Surrogate-model predictions

[surrogate HSE06] MgO (Fm-3m), C on Mg's site next to interstitial Ni (remark: shallow levels aren't counted): ε(4+/3+) − Ev = 1.57 eV
[surrogate r2SCAN] WC-type TaN, diffusion of nitrogen-site gold via nitrogen vacancies: migration barrier = 5.02 eV
[ML-predicted HSE06] alpha-quartz SiO2, S(O)–Li(Si) pair: Eb (EF = Ev + Eg/2, isolated defects minus complex) = 3.84 eV
[ML-predicted HSE06] 4H-SiC (#186), defect pair of interstitial silicon and a vanadium dopant on a silicon site: Eb (neutral defects, isolated defects minus complex) = 2.62 eV
[estimated HSE06] α-Al2O3 (R-3c), N on O's site next to Ta on Al's site (remark: shallow levels aren't counted): ε(2−/3−) − Ev = 7.89 eV
[ML-HSE06] AlN, Li(i)–Hf(Al) pair: Eb (Hf(Al)⁰ + Li(i)⁻ ⇌ (Hf(Al)–Li(i))⁻, isolated defects minus complex) = 1.7 eV
[ML-predicted HSE06] AlAs, defect pair of vanadium at an interstitial site and a selenium dopant on an arsenic site: Eb (neutral defects, isolated defects minus complex) = 0.47 eV
[ML-predicted HSE06] β-Si3N4, Y(Si)–P(Si) pair: Eb (p-type limit, EF = Ev, isolated defects minus complex) = 0.43 eV
[estimated HSE06] rhombohedral perovskite LaAlO3, Al(i)–Ti(Al) pair (remark: shallow levels aren't counted): ε(+/0) − Ev = 5.09 eV
[ML-HSE06] monoclinic Ga2O3, Ti(Ga)–Ba(Ga) pair: Eb (Ba(Ga)⁺ + Ti(Ga)⁺ ⇌ (Ba(Ga)–Ti(Ga))²⁺, isolated defects minus complex) = 0.12 eV
[ML-predicted HSE06] InGaZnO4 (#10), Sc(Ga)–Li(In) pair, ordered alloy: Eb (Li(In)⁺ + Sc(Ga)⁰ ⇌ (Li(In)–Sc(Ga))⁺, isolated defects minus complex) = 0.16 eV
[estimated r2SCAN] anatase TiO2, tantalum interstitial migration, net charge +5: migration barrier = 2.31 eV
[ML-estimated HSE06] monoclinic HfO2 (P21/c), Zr on Hf's site next to interstitial Cr: Eb (Zr(Hf)⁰ + Cr(i)⁻ ⇌ (Zr(Hf)–Cr(i))⁻, isolated defects minus complex) = 0.15 eV
[ML-r2SCAN] tetragonal ZrO2, cobalt interstitial migration, net charge 0: migration barrier = 1.01 eV
[ML-HSE06] Si, F(i)–Mg(Si) pair (remark: shallow levels aren't counted): ε(0/−) − Ev = 0.53 eV
[ML-estimated HSE06] zinc-blende GaAs (F-43m), C on As's site next to In on Ga's site: Eb (neutral defects, isolated defects minus complex) = 0.07 eV